Estimates from a network trained on simulations for possibly hypothetical materials

Calculations on Na2Ti3O7 (P21/m) (at 300 K) with ML-r2SCAN yield a monoisotopic lattice thermal conductivity of 2.06 W/mK.
With ML-HSE06, we obtain for the barium zirconium oxide Ba2ZrO4 (P-4m2) a predicted electronic band gap of 4.55 eV.